A fitted model's guesses (not calculations).

ML-r2SCAN run on W, isolated Rh solute atom finished: solution enthalpy referenced to the pure solute element = 0.97 eV
ML-r2SCAN run on Ag in Fm-3m, dilute Al solute finished: solution enthalpy referenced to the pure solute element = -0.16 eV
ML-r2SCAN run on hexagonal Zr in P6₃/mmc, isolated Cr solute atom finished: solution enthalpy referenced to the pure solute element = 0.77 eV
ML-r2SCAN+rVV10 run on Bi in R-3m, dilute Si solute finished: solution enthalpy referenced to the pure solute element = 1.23 eV